Machine-learning estimates, not calculations

When rhombohedral PdCoO2(0001) on a monoclinic ZnWO4(010) substrate is calculated with ML-predicted r²SCAN+rVV10 (remark: this method failed a lab check: work of separation), the work of separation is 1.74 J/m².
When cubic Mo(110) on a hexagonal LaZn5(11-21) substrate is calculated with ML-predicted r²SCAN+rVV10, the work of separation is 3.38 J/m².
We ran ML-predicted r²SCAN+rVV10 on cubic LuMg(100) on a cubic TiN(100) substrate and found that its work of separation is 2.05 J/m².
We ran ML-predicted r²SCAN+rVV10 on Fm-3m Pt(100) on Pm-3m ZrRu(110) and found that its work of separation is 5.6 J/m².
We ran ML-predicted r²SCAN+rVV10 on tetragonal Sr2Nb5O9(001) on a tetragonal CdSnAs2(100) substrate (remark: this method failed a lab check: work of separation) and found that its work of separation is 0.96 J/m².
When tetragonal Mo2B(001) on a hexagonal Os(10-10) substrate is calculated with ML-predicted r²SCAN+rVV10, the work of separation is 6.32 J/m².
We ran ML-predicted r²SCAN+rVV10 on Fd-3m NdPt2(110) on P63/mmc Nb4AlC3(0001) and found that its work of separation is 3.98 J/m².
We ran ML-predicted r²SCAN+rVV10 on hexagonal Zr5Ge3(10-10) on a TaN(10-11) (P-6m2) substrate and found that its work of separation is 3.56 J/m².
We ran ML-predicted r²SCAN+rVV10 on cubic Cr3Si(110) on a cubic MgAl2O4(110) substrate (remark: this method failed a lab check: work of separation) and found that its work of separation is 2.07 J/m².
When TaN(10-10) (P-6m2) on a cubic PbSe(100) substrate is calculated with ML-predicted r²SCAN+rVV10 (remark: this method failed a lab check: work of separation), the work of separation is 0.58 J/m².
We ran ML-predicted r²SCAN+rVV10 on orthorhombic InOF(101) on an orthorhombic CaCl2(100) substrate and found that its work of separation is 0.82 J/m².
We ran ML-predicted r²SCAN+rVV10 on Fm-3m Co2MnSi(211) on P63/mmc Cr2AlC(0001) and found that its work of separation is 4.96 J/m².
When cubic CoSi(100) on a cubic Na(110) substrate is calculated with ML-predicted r²SCAN+rVV10, the work of separation is 1.45 J/m².
When tetragonal MoSi2(110) on a cubic Ge(110) substrate is calculated with ML-predicted r²SCAN+rVV10 (remark: this method failed a lab check: work of separation), the work of separation is 2.06 J/m².
When cubic MgAg(111) on a hexagonal Y5Si3(0001) substrate is calculated with ML-predicted r²SCAN+rVV10, the work of separation is 2.46 J/m².
We ran ML-predicted r²SCAN+rVV10 on hexagonal Ti2AlC(0001) on a hexagonal YbSi2(10-11) substrate and found that its work of separation is 3.52 J/m².
When CuPd(110)/Ta-terminated aluminium diboride-type TaB2(0001) is calculated with ML-predicted r²SCAN+rVV10 (remark: this method has passed no lab check, and failed one on pairs that react), the work of separation is 4.85 J/m².
When cubic HoRh(110) on a hexagonal SrPd5(11-21) substrate is calculated with ML-predicted r²SCAN+rVV10, the work of separation is 3.05 J/m².
We ran ML-predicted r²SCAN+rVV10 on trigonal PtTe2(0001) on a tetragonal ScVO4(100) substrate (remark: this method failed a lab check: work of separation) and found that its work of separation is 0.37 J/m².
When Pm-3m Ti3AlC(111) on P-62m TaN(10-10) is calculated with ML-predicted r²SCAN+rVV10, the work of separation is 5.85 J/m².
When Fd-3m Si(110) on Fm-3m Mg2Sn(110) is calculated with ML-predicted r²SCAN+rVV10, the work of separation is 1.52 J/m².
When tetragonal V3S(110) on a cubic LuPd(100) substrate is calculated with ML-predicted r²SCAN+rVV10, the work of separation is 2.75 J/m².
When orthorhombic SrSi6N8(010) on a cubic Mg2Sn(111) substrate is calculated with ML-predicted r²SCAN+rVV10, the work of separation is 1.09 J/m².
When hexagonal WSe2(0001) on a rhombohedral KErS2(10-14) substrate is calculated with ML-predicted r²SCAN+rVV10, the work of separation is 0.32 J/m².
We ran ML-predicted r²SCAN+rVV10 on cubic Yb(111) on a tetragonal TiGa3(001) substrate and found that its work of separation is 2.21 J/m².
We ran ML-predicted r²SCAN+rVV10 on C2/c Ta6S(001) on Pca21 HfO2(110) (remark: this method failed a lab check: work of separation) and found that its work of separation is 2.65 J/m².
We ran ML-predicted r²SCAN+rVV10 on monoclinic Al2O3(100) on a tetragonal ZnGeP2(101) substrate and found that its work of separation is 0.35 J/m².
We ran ML-predicted r²SCAN+rVV10 on Cr(110)/C40-type NbSi2(0001) (remark: this method has passed no lab check, and failed one on pairs that react) and found that its work of separation is 4.41 J/m².
When cubic RuAl(100) on a cubic Al(100) substrate is calculated with ML-predicted r²SCAN+rVV10, the work of separation is 5.66 J/m².
When Fm-3m NiSi2(111) on P63/mmc Ru(10-10) is calculated with ML-predicted r²SCAN+rVV10, the work of separation is 4.05 J/m².
When cubic RuAl(100) on an orthorhombic Cu3Al(100) substrate is calculated with ML-predicted r²SCAN+rVV10, the work of separation is 4.21 J/m².
We ran ML-predicted r²SCAN+rVV10 on orthorhombic Ir3Si4(100) on an orthorhombic CaSnO3(010) substrate (remark: this method failed a lab check: work of separation) and found that its work of separation is 2.85 J/m².